# Surrogate-model predictions for real and hypothetical materials

Rb2MnSe2 [Ibam] by ML-r2SCAN+rVV10 → average elastic wave velocity vm 1.65 km s⁻¹